Surrogate-model predictions for real and hypothetical materials:

Compound  Method  ΔG_seg at grain boundaries [eV]
Te in Ta at 800 K  ML-r2SCAN  -0.93
Ni with Ca in solid solution (900 K)  ML-r2SCAN  -1.58